ML estimates for real and hypothetical materials.

| Compound | Symmetry | Case | Theory | Remark | Result |
|---|---|---|---|---|---|
| Pb$_7$Bi$_4$O$_{13}$ | C2/m | - | ML-r²SCAN | - | G-modulus 13.6 GPa |
| AgIn$_2$AsS$_2$(100) surface | I$\bar{4}$m2 | from the bulk band edges | ML-HSE | - | IP 5.68 eV |
| Ni$_2$GeTe$_3$ | P2$_1$/m | - | ML-r²SCAN+rVV10 | - | G-modulus 19.7 GPa |
| Li4YTa5O12 | C2/m | - | ML-r²SCAN | - | hole effective mass m$_h$* 1.14 m_0 |
| Ba4Ti3O10 | Fmm2 | Ta on Ti's site | ML-HSE | further charges may be stable | E(0/+1) - E$_{VBM}$ 3.60 eV |
| amorphous Ag68Si22Sn10 oxide | - | - | ML-r²SCAN+rVV10 | a learned potential made the glass | energy of formation -1.47 eV atom⁻¹ |
| Au$_2$PdP(10$\bar{1}$) surface | P2$_1$/m | - | an ML model of the study of adsorption in HSE06+D4 (starting from r²SCAN+rVV10's structures) | - | energy of adsorption of oxygen from D4-corrected HSE06 0.61 eV |
| Sr6Mn5O15 | R32 | - | ML-HSE | - | estimated E$_g$ 3.01 eV |
| CsMgVF$_6$ | Imma | - | ML-r²SCAN+U | - | G-modulus 32.8 GPa |
| KHg(NO3)Br2 | P63/mmc | - | ML-r²SCAN+rVV10 | - | hole effective mass m$_h$* 12.1 m_0 |
| two-layer LiBrO$_2$ | - | - | ML-r²SCAN+rVV10 | this method failed a lab check | work of adhesion (W$_{ad}$) 0.321 J/m^2 |
| Y$_2$Si$_2$O$_7$(110) covered by Pd(111) | - | - | ML-r²SCAN+rVV10 | this method failed a lab check | separation work 1.10 J/m^2 |
| HfMgZrZnN2 | P4mm | - | ML-r²SCAN | - | formation enthalpy -1.22 eV atom⁻¹ |
| Pb$_2$GaTaO$_6$ | R3 | point defect Tl$_{Pb}$ | an ML model of the study of a defect (r²SCAN, against HSE06's band edges) | further charges may be stable | formation energy of the defect with the Fermi level at mid-gap, under growth conditions that favour it -0.09 eV |
| a-Co-Sr-N-W (25 at.% Sr, 24 at.% N and 23 at.% W, balance Co) | - | - | ML-r²SCAN | a learned potential made the glass; the modulus is about 15% above a fully relaxed glass's | E 63 GPa |
| Ca8GaGe3PtRh3 | Pm | (101) surface | ML-r²SCAN | - | E$_{surf}$ 0.78 J/m^2 |